| compound | space group | functional | electron effective mass [m0] |
|---|---|---|---|
| V$_{4}$Mn$_{2}$RaBaO$_{16}$ | #88 | ML-r²SCAN+U | 13.0 |
| Hf$_{24}$GeSi$_{7}$O$_{64}$ | #111 | ML-DFT-r2SCAN | 2.48 |